Rough figures, taken from calculations and perturbed at random.

If you need the valence band offset of the film with respect to the substrate for cubic BP(111)B on GaSe(0001) [P6_3/mmc], approximate r²SCAN+rVV10 with HSE06 band edges gives -0.46 eV.
What does approximate r²SCAN+rVV10 give for the ideal work of separation of Pm-3m PaIr3(111) on P63/mmc Ti3Al(0001)? about 5.28 J/m².
The approximate HSE06 result for the metastable trap depth E_c − E_t (0/1-) of the F-La pair (F(O)–La(Hf)) in baddeleyite-type HfO2 is about -0.2 eV.
Approximate HSE06 predicts the metastable trap level E_t − E_v (2+/1+) for the C-Ca pair (C(N)–Ca(Al)) in w-AlN to be about 1.19 eV.
For a Sc vacancy (V(Sc)) in cubic Sc2O3, we find the approximate HSE06 metastable trap depth E_c − E_t (0/1-) to be 3.47 eV.
What does approximate r2SCAN give for the pairing energy for C(Si)[2-] + O(i)[2-] -> (C(Si)–O(i))[4-] (> 0 is attractive) of the C-O pair (C(Si)–O(i)) in beta-Si3N4 (P6_3/m) (remark: C_Si–O_i(-4) can rearrange into a lower defect; some electrons of C_Si–O_i(-4) may be the host's own; C_Si–O_i(-4) may not be converged; C_Si–O_i can rearrange into a lower defect; the host may rearrange around O_i(-2))? about -1.3 eV.
The approximate r2SCAN prediction for the most negative segregation energy of hydrogen in tungsten at 700 K is about -1.58 eV.
Note on MgI2/TiNBr bilayer (remark: this method failed a lab check: barrier for holes): valence band offset of the bottom layer with respect to the top layer with approximate r²SCAN+rVV10 with HSE06 band edges is -0.1 eV.
Evaluating the bulk-to-interface segregation energy ΔE_seg (Si0.75Ge0.25 bulk reference) for an interstitial fluorine impurity at the film-substrate interface of Si0.75Ge0.25 on Si(110) (impurity sheet density 1.19×10¹⁴ cm⁻²) (remark: the alloy is an ordered stand-in) with approximate HSE06 gives -0.01 eV.
Applied to F on N's site next to Li on Ga's site in wurtzite GaN (P63mc), approximate HSE06 gives the pairing energy for neutral defects (> 0 is attractive) as 7.14 eV.
For the Li-Li pair (Li(Ga)–Li(Ga)) in monoclinic Ga2O3, we find the approximate HSE06 trap level E_t − E_v (1-/3-) to be 2.35 eV.
Approximate r2SCAN | the C-vacancy pair (C(Si)–V(Si)) in β-Si3N4 (P6_3/m) (remark: the host may rearrange around C_Si–v_Si(-1); C_Si–v_Si can rearrange into a lower defect) | trap level E_t − E_v (0/1-) | about 0.98 eV
Going by approximate HSE06, the barrier to long-range migration in three dimensions for O migration by the vacancy mechanism in BN (F-43m, zinc-blende, on N's site, paired with a vacancy of N, charge +2) (remark: The guest and the vacancy have formal charges of one sign, so they may repel, and be kept together only by the definition) should be 7.02 eV.
Estimated electron barrier height for the Zr2Ga/GaSb(100) interface (remark: this method failed its lab check) (approximate r²SCAN with HSE06 band edges): 0.93 eV.
In the case of Ga for Ge in plane 4 (site 3, with 1 Ge and 3 Si as neighbours) at a contact of amorphous Ti0.50(Si,Ge)0.50 on Si0.5Ge0.5, sample 4, the segregation energy E_seg from the bulk from approximate r²SCAN (Ansatz, unrelaxed, k points: 2) is about -0.2 eV.
With exchange and correlation described by approximate r2SCAN, the [0 0 1] migration barrier for Ag migration by the interstitial mechanism in HfSiO4 (I41/amd, zircon-type, charge +1) is about 0.1 eV.
